# A fitted model's guesses for known or invented materials

Formula  Space group  System  Theory  Activation energy for migration [eV]
monoclinic IrPd₃Sn₄  Pm  Snᵢ diffusion, path: the easiest  ML-r2SCAN on a learned potential's paths  0.5